{"compound": "Cs10Sn2Te10Pb3", "space_group": "P1", "method": "ML-DFT-r2SCAN", "ion-clamped dielectric constant (r²SCAN)": 5.0}
{"compound": "crystalline Ta3HfC4 on amorphous ZrO2", "method": "ML-DFT-r2SCAN", "remark": "a learned potential made the glass", "work of separation W_sep without relaxation [J/m^2]": 2.2}
{"compound": "V5Sc3", "space_group": "Cmmm", "system": "(001) slab", "method": "an ML model of the study of adsorption in HSE06+D4 (starting from r2SCAN's structures)", "ΔE_ads of O (HSE06-D4) [eV]": -3.5}
{"compound": "interface of β-Al1.25In0.25Ga0.5O3 with β-In0.25Ga1.75O3 on β-Al0.75In0.5Ga0.75O3(010)", "method": "an ML model of a dielectric-dependent hybrid with spin–orbit coupling", "remark": "this method failed a lab check", "barrier height for electrons going from β-Al1.25In0.25Ga0.5O3 to β-In0.25Ga1.75O3 [eV]": -0.9}
{"compound": "ZrSiBAsO8", "space_group": "I4_1/amd", "method": "an ML model of an optimally tuned hybrid with spin-orbit coupling", "estimated electronic band gap [eV]": 6.9}
{"compound": "ThY2Nd4Se8", "space_group": "Fm-3m", "method": "ML-DFT-r2SCAN", "remark": "without LO-TO splitting", "ω_max(Γ) [cm-1]": 215}
{"compound": "ThCu2K2S4", "space_group": "C2/m", "system": "T/K = 300", "method": "ML-r2SCAN+rVV10", "κ_lat without phonon-isotope scattering [W/mK]": 1.8}
{"compound": "B-doped GeO2 glass (21 cation % B)", "method": "ML-r2SCAN+rVV10", "remark": "a learned potential made the glass", "formation energy per atom [eV atom⁻¹]": -1.9}
{"compound": "GaAlGe2S7", "space_group": "Ibam", "method": "ML-DFT-r2SCAN", "remark": "without LO-TO splitting", "ω_max(Γ) [cm-1]": 484}
{"compound": "Rh3Pd8Cu6Y25", "space_group": "Cmmm", "method": "ML-DFT-r2SCAN", "estimated electronic band gap [eV]": 0.0}
{"compound": "RbBaSb", "space_group": "P6_3/mmc", "method": "ML-r2SCAN and r2SCAN+rVV10", "optical dielectric constant": 7.8}
{"compound": "monolayer BiOBr on Re(0001)", "method": "ML-r2SCAN+rVV10", "ideal work of separation (unrelaxed) [J/m^2]": 0.6}
{"compound": "crystalline Ag3Ti on amorphous HfO2", "method": "ML-DFT-r2SCAN", "remark": "a learned potential made the glass; this method failed a lab check", "EWF [eV]": 3.9}
{"compound": "α-Pt2Si (100) contact on trigonal CaMg2N2 (0001)", "method": "ML-r2SCAN+rVV10 with HSE06 band edges", "remark": "this method failed a lab check", "n-type Schottky barrier height [eV]": 2.6}
{"compound": "ScYTe2S2", "space_group": "P1", "method": "ML-DFT-HSE06", "estimated electronic band gap [eV]": 0.7}
{"compound": "In2MgSe4", "space_group": "P4_122", "method": "ML-r2SCAN+rVV10", "estimated electronic band gap [eV]": 0.8}
{"compound": "Si-Ca-Al-O glass (cation ratio Si:Ca:Al = 49:38:13)", "method": "ML-r2SCAN+rVV10", "remark": "a learned potential made the glass", "formation energy per atom [eV atom⁻¹]": -3.2}
{"compound": "CrY5NaP5O2", "space_group": "Pmc2_1", "method": "ML-DFT-r2SCAN", "rigidity modulus [GPa]": 48}
{"compound": "double-layer TaHfTe4", "method": "ML-r2SCAN+rVV10", "remark": "this method failed a lab check", "work of adhesion [J/m^2]": 0.35}
{"compound": "CaAlGe", "space_group": "P-6m2", "method": "ML-DFT-r2SCAN", "remark": "without LO-TO splitting", "ω_max(Γ) [cm-1]": 378}
{"compound": "CdZnF4", "space_group": "Cmmm", "method": "ML-r2SCAN+U and HSE06", "static dielectric constant κ": 7}
{"compound": "Re3B in contact with c-BN (110)", "method": "ML-r2SCAN with HSE06 band edges", "remark": "this method failed a lab check", "n-type Schottky barrier height [eV]": 3.0}
{"compound": "YB12 in contact with CdZnTe2 (110)", "method": "ML-DFT-r2SCAN", "interface energy E_int [J/m^2]": 1.7}
{"compound": "Sc-Y-Ta-O glass (cation ratio Sc:Y:Ta = 65:27:8)", "method": "ML-DFT-r2SCAN", "remark": "a learned potential made the glass", "formation energy per atom [eV atom⁻¹]": -3.4}